Neural-network predictions for known or invented materials (not simulated directly).

At the ML-r2SCAN level, Mn2Pt5Zn (space group F-43m) shows an estimated E<sub>gap</sub> of 0.0 eV.
According to ML-HSE06, F<sub>5</sub>Na<sub>2</sub>Rh (space group No. 63) has an estimated E<sub>gap</sub> of 3.5 eV.
According to ML-r2SCAN, SrIrAl9 (space group P63/mmc) has an estimated E<sub>gap</sub> of 0.0 eV.
At the ML-r2SCAN level, the Au<sub>4</sub>BaZn<sub>2</sub> (211) surface (space group No. 139) shows a surface energy of 0.6 J/m2.
At the ML-r2SCAN level, amorphous gallium tin hafnium oxide (Ga<sub>0.54</sub>Sn<sub>0.32</sub>Hf<sub>0.14</sub>O<sub>1.73</sub>) (remark: a learned potential made the glass) shows an ε<sub>s</sub> of 14.
At the ML-r2SCAN+rVV10 level, amorphous tantalum titanium silicon oxide (Ta<sub>0.61</sub>Ti<sub>0.31</sub>Si<sub>0.08</sub>O<sub>2.305</sub>) (remark: a learned potential made the glass) shows a formation energy of -3.1 eV/atom.
At the ML-r2SCAN+rVV10 level, Au2MnTe4 (space group P1) shows an incompressibility of 30 GPa.
At the ML-r2SCAN+rVV10 level, Tl8Zn3IrTe12 (space group P1) shows a shear modulus of elasticity of 10 GPa.
According to ML-r2SCAN+U, NiSO<sub>3</sub>·6H<sub>2</sub>O (space group No. 146) has a shear modulus of elasticity of 14 GPa.
At the ML-r2SCAN level, the (310) surface of HgZn2Te3 (space group Cmc21) shows a surface energy of 0.2 J/m2.
According to ML-HSE06, CoS (space group No. 12) has an estimated E<sub>gap</sub> of 0.5 eV.
At the ML-r2SCAN level, CuGaMg<sub>2</sub>S<sub>4</sub> (space group No. 121) shows a high-frequency dielectric constant of 5.2.